Estimated by a model fitted to DFT

Compound; Functional; Remark; Work of separation W_sep [J/m²]
film of Pm3̄m SmRh(110) on I4̄2m Zr₃GeO₈(001); ML-predicted r2SCAN+rVV10; this method failed a lab check: work of separation; 2.28
film of Pnma CaZrO₃(010) on C2/c Y₂MoO₆(100); ML-predicted r2SCAN+rVV10; -; 1.61
Pm-3n Mo3Si(100) on I4/mmm Gd2BiO2(001); ML-predicted r2SCAN+rVV10; -; 2.95
film of Pbca PdSe₂(001) on P4̄3m Cu₃TaTe₄(100); ML-predicted r2SCAN+rVV10; -; 0.6
film of Pm3̄m NiAl(110) on Fd3̄m Fe₃O₄(100); ML-predicted r2SCAN+rVV10; -; 1.96
Pnma Sb2S3(100) on Pm-3m CsCl(100); ML-predicted r2SCAN+rVV10; -; 0.22
film of Pm3̄m PrMg(100) on P6₃/mcm Hf₅Al₃N(101̄0); ML-predicted r2SCAN+rVV10; -; 2.32
film of I4/mmm Ba₂ZrO₄(001) on R3̄m KNdS₂(0001); ML-predicted r2SCAN+rVV10; -; 0.32
film of P4/nmm ThOSe(001) on I4̄2d ZnSiAs₂(100); ML-predicted r2SCAN+rVV10; -; 0.4
film of Pmn2₁ AgCd₂GaS₄(100) on F4̄3m SiC(100); ML-predicted r2SCAN+rVV10; -; 2.48
I4/mmm Pa(101) on Fm-3m Co2MnSi(111); ML-predicted r2SCAN+rVV10; -; 4.89
film of P6₃/mmc Ti(0001) on Pm3̄m ErMg(100); ML-predicted r2SCAN+rVV10; -; 2.86
film of Fm3̄m LaTe(100) on Pm3̄m PdCu₃(100); ML-predicted r2SCAN+rVV10; -; 2.13
film of R3m NiS(101̄1) on P6̄m2 WN(101̄0); ML-predicted r2SCAN+rVV10; -; 0.88
AgMg(110) on top of rock salt-structured VC(110); ML-predicted r2SCAN+rVV10; this method has passed no lab check, and failed one on pairs that react; 2.87
film of Im3̄m W(110) on Pbcn FeAl₃Si₂(100); ML-predicted r2SCAN+rVV10; -; 3.92
Fm-3m KBr(110) on P21/m Bi2In4S9(001); ML-predicted r2SCAN+rVV10; -; 0.37
P63/mmc BaNiO3(10-10) on R-3c Cr2O3(01-12); ML-predicted r2SCAN+rVV10; -; 0.95
film of P6₃/mmc Ti₃Al(0001) on P6/mmm SrAg₅(0001); ML-predicted r2SCAN+rVV10; -; 2.84
In(101) on top of TaN-terminated TaN(101̄1) (tungsten carbide type); ML-predicted r2SCAN+rVV10; this method has passed no lab check, and failed one on pairs that react; 2.08
film of Pnma Pd₃B(001) on F4̄3m GaP(110); ML-predicted r2SCAN+rVV10; this method failed a lab check: work of separation; 1.96
film of Pm3̄m ZrRh₃(110) on Pnma LaRhO₃(100); ML-predicted r2SCAN+rVV10; this method failed a lab check: work of separation; 3.32
I4/mcm V5Si3(101) on P63/mmc Ti2AlC(0001); ML-predicted r2SCAN+rVV10; -; 4.33
Pt₃Sn(111) on top of matlockite-structured BiOCl(001); ML-predicted r2SCAN+rVV10; this method failed a lab check: a work of adhesion's change between two substrates; 0.37